Calculated results with some random noise added

* monoclinic ZrO2, Sr at a site normally held by Zr and a single La atom replacing Zr side by side: approximate HSE06 (remark: the host may rearrange around La_Zr–Sr_Zr(0); the host may rearrange around Sr_Zr(0)) binding energy (positive if they attract) (between neutral defects) 0.43 eV
* wurtzite GaN (space group P63mc), fluorine at a nitrogen site paired with germanium replacing a gallium atom: approximate HSE06 fixed-charge binding energy for F_N(+2) + Ge_Ga(+1) → F_N–Ge_Ga(+3) -1.44 eV
* SiGe, ordered as zinc blende (the real alloy is random), Si monovacancy directly beside the Sb-on-Si substitution: approximate HSE06 (remark: Sb_Si–v_Si(+1) can rearrange into a lower defect; Sb_Si–v_Si can rearrange into a lower defect) stabilization energy of the pair in Sb_Si(+1) + v_Si(0) → Sb_Si–v_Si(+1) 0.79 eV
* β-Si3N4, nearest-neighbor pair of a V_N vacancy and Al substituting for Si: approximate HSE06 stabilization energy of the pair in Al_Si(-1) + v_N(-1) → Al_Si–v_N(-2) 0.04 eV
* zinc-blende InP (space group F-43m), nearest-neighbour pair of Cd occupying one In site and C substituting for P: approximate HSE06 (remark: C_P–Cd_In can rearrange into a lower defect) pair binding energy at total charge -2 -0.31 eV
* HfZrO4 (space group Pc), single H interstitial and substitutional Sc on the Hf site on neighbouring sites, an ordered alloy: approximate HSE06 complex binding energy with E_F at mid-gap 0.13 eV
* 4H-SiC, S substituting for C paired with interstitial F: approximate HSE06 energy released by the reaction S_C(+2) + F_i(+1) → S_C–F_i(+3) -0.22 eV
* bulk 2H-WS2, complex of a V_W vacancy and a tungsten vacancy: approximate HSE06 (remark: v_W–v_W(-3) may not be converged) binding energy (positive if they attract) (v_W(-2) + v_W(-1) → v_W–v_W(-3)) 1.34 eV
* wurtzite ZnO, complex of Sn at a site normally held by Zn and a single Li atom replacing Zn at nearest-neighbour separation: approximate HSE06 (remark: Li_Zn probably holds its hole too weakly here) binding energy for E_F pinned at the conduction band's bottom 1.02 eV
* rutile SnO2, N_O-Sb_Sn pair: approximate HSE06 defect-pair binding energy for N_O(0) + Sb_Sn(+1) → N_O–Sb_Sn(+1) -0.5 eV
* β-Ga2O3, C on O's site next to In on Ga's site: approximate HSE06 reaction energy gain for C_O(-2) + In_Ga(0) → C_O–In_Ga(-2) -0.15 eV
* alpha-Al2O3 (space group R-3c), nearest-neighbour configuration of C occupying one O site and C substituting for O: approximate HSE06 (remark: C_O–C_O(-4) may not be converged; a level of C_O–C_O may be missing) binding energy when E_F lies at the conduction band's bottom -0.15 eV
* monoclinic HfO2 (space group P21/c), Lu atom occupying a Hf site next to an O vacancy: approximate HSE06 fixed-charge binding energy for Lu_Hf(-1) + v_O(-1) → Lu_Hf–v_O(-2) -0.06 eV
* diamond cubic Si (space group Fd-3m), complex of the Ge-on-Si substitution and Zn at a site normally held by Si at nearest-neighbour separation: approximate HSE06 charge-neutral pair binding energy 0.25 eV
* h-BN (space group P63/mmc), vacant N site next to a H interstitial: approximate HSE06 binding energy when E_F lies at mid-gap 2.98 eV
* rock-salt MgO, nearest-neighbour pair of Ga at a site normally held by Mg and N at a site normally held by O: approximate HSE06 (remark: Ga_Mg–N_O(+4) may not be converged) binding energy (positive if they attract) (Ga_Mg(+1) + N_O(+3) → Ga_Mg–N_O(+4)) -1.05 eV